Q: What does ML-r2SCAN give for Zr6CI12 [R-3]?
A: The κL (avg., isotopically pure, 300 K, r2SCAN-BTE) is 0.69 W/(m·K).

Q: What does ML-r2SCAN+rVV10 give for Al2Cr2CuTeSe6 [P-1] (at 300 K)?
A: The kL (no isotope scattering) is 5.7 W/(m·K).

Q: What does ML-r2SCAN give for PCN2 [R-3m] (temperature: 300)?
A: The κL (avg., isotopically pure, 300 K, r2SCAN-BTE) is 21.1 W/(m·K).

Task: estimate the ML-r2SCAN+U result for Mg2MnMoO6 [R3] (at 300 K).
Answer: kL (no isotope scattering) 5.8 W/(m·K)

Task: estimate the ML-r2SCAN+rVV10 result for BaCuScTe2Se [Cmcm] (T = 300 K).
Answer: kL (no isotope scattering) 2.39 W/(m·K)

Q: What does ML-r2SCAN give for K6Ge2O7 [P21/c] (T = 300 K)?
A: The kL (no isotope scattering) is 0.90 W/(m·K).

Task: estimate the ML-r2SCAN result for Y2Sc2Te3Rh2S2 [P-1] (temperature: 300).
Answer: κL (avg., isotopically pure, 300 K, r2SCAN-BTE) 1.84 W/(m·K)

Q: What does ML-r2SCAN+U give for MnAlO(PO4) [P21/c] (at 300 K)?
A: The kL (no isotope scattering) is 5.1 W/(m·K).